# Output of a DFT surrogate for materials that may not exist (not simulated directly)

Task: estimate the ML-r2SCAN+rVV10 result for SnVO7P (No. 2).
Answer: elastic modulus 82 GPa